In place of calculations or measurements, all entries below give a machine-learned model's estimate of what the named method would yield. Some random noise has been added.

As for one chromium atom in an interstitial position at the interface between Zn (hcp) and Ge(001) (remark: an idealized interface), the interfacial segregation energy (energy at the preferred interface site, taking the semiconductor interior as zero) with estimated r2SCAN comes out at -1.84 eV.
Estimated interface segregation energy (lowest-energy interface site minus semiconductor bulk site) for Ti2AlN on Si(001) with bismuth at a site normally held by Si at the interface (remark: an idealized interface) (estimated r2SCAN): -1.34 eV.
For the segregation energy (energy change on moving the dopant from inside the semiconductor to its most stable interface site) of substitutional bismuth on the Si site placed at the ZrW2 (relaxed from COD 1540828)-on-Si(111) interface (remark: an idealized interface), estimated r2SCAN yields -0.8 eV.
Turning to zinc substituting for Si sitting between the In film and the Si(110) surface (remark: an idealized interface), the estimated r2SCAN dopant segregation energy (positive if the dopant prefers the semiconductor interior to every interface site) amounts to about -0.98 eV.
This section concerns the phosphorus-on-Si substitution at the interface that SiGe(110) forms with Hf5Si3 (remark: an idealized interface), whose best-site segregation energy (interface minus semiconductor interior) in estimated r2SCAN is -1.7 eV.
Question: For cobalt at an interstitial site sitting between the Ti film and the Si(110) surface (remark: an idealized interface), what is the segregation energy in estimated r2SCAN? Answer: about -2.62 eV.
Note on an interstitial iron atom where NbGe2 meets Si(111) (remark: an idealized interface): segregation energy (negative when the best interface site is more stable than a site inside the semiconductor) with estimated r2SCAN is -2.5 eV.
At the estimated r2SCAN level, the bulk-to-interface segregation energy for one niobium atom in an interstitial position where W5Si3 meets Si(111) (remark: an idealized interface) is -2.69 eV.
Here the best-site segregation energy (interface minus semiconductor interior) for aluminum at an interstitial site at an interface site in the Mo3P/Si(111) stack (remark: an idealized interface) is given by estimated r2SCAN as about -2.87 eV.
Within the estimated r2SCAN approximation, the best-site segregation energy for the scandium interstitial at the plane of contact between Hf and Si(001) (remark: an idealized interface) takes the value -2.3 eV.
In the estimated r2SCAN description of the Sb_Ge substitutional defect placed at the Ni2Ge-on-Ge(001) interface (remark: an idealized interface), the best-site segregation energy (interface minus semiconductor interior) is about -1.1 eV.
The table lists the estimated r2SCAN bulk-to-interface segregation energy for an interface between YH2 and Si(001) containing the Se_Si substitutional defect (remark: an idealized interface) as -3.0 eV.
The table lists the estimated r2SCAN bulk-to-interface segregation energy for gallium on the Ge sublattice at the interface between Ag (fcc) and Ge(110) (remark: an idealized interface) as -0.11 eV.
Estimated best-site segregation energy (interface minus semiconductor interior) for an extra hafnium atom between lattice sites at the Cr/Si(001) interface (remark: an idealized interface) (estimated r2SCAN): -3.6 eV.
With the estimated r2SCAN functional, the interfacial segregation energy (energy at the preferred interface site, taking the semiconductor interior as zero) for substitutional boron at an interface site in the Nb/SiGe(110) stack (remark: an idealized interface) works out to about -0.50 eV.
The predicted dopant segregation energy for selenium at a site normally held by Si at the a-Ti0.6Zn0.4O1.6/SiGe(001) interface (remark: an idealized interface; a learned potential made the glass), using estimated r2SCAN, is about -1.4 eV.
